Properties predicted by machine learning for real and hypothetical materials (not simulated directly):

[ML-r2SCAN] gallium iron boride (GaFeB₂) (Pnma): magnitude of the spin polarization at the Fermi level = 0.0 %
[ML-r2SCAN] lead iridium fluoride (Pb₂IrF₆) (P3̄m1): zero-point vibrational energy (ZPVE) = 38.2 meV/atom
[ML-r2SCAN] Sc₂SnAsRh₂ (Amm2): zero-point vibrational energy (ZPVE) = 29.7 meV/atom
[ML-r²SCAN+rVV10 shifted to the HSE06 gap] rubidium silver selenide (Rb₃AgSe₂) (Fd3̄m): νd = 12.1
[ML-r2SCAN] Sc4Pt5Al (P4/mmm): transverse speed of sound = 2.06 km/s
[ML-r²SCAN with HSE06 band edges] Mg5(BO3)3F (Pnma), S on F's site (remark: further charges may be stable): (0/−1) thermodynamic transition level below the conduction band edge = 4.47 eV
[ML-r²SCAN shifted to the HSE06 gap with spin–orbit coupling] sodium bismuth magnesium fluoride (NaBiMg₂F₈) (I4/mmm): ordinary index no at 589 nm (E ⊥ c) = 1.57
[ML-r2SCAN] barium rhodium boride (BaRh₂B₂) (R3̄m): real permittivity ε′ at 633 nm = 7.3